Surrogate-model predictions

Formula  Space group  Case  Functional  Migration barrier [eV]
ZnTe  F-43m  -2 state of the Mg_Zn–V_Zn complex, zinc-blende  surrogate HSE06  1.3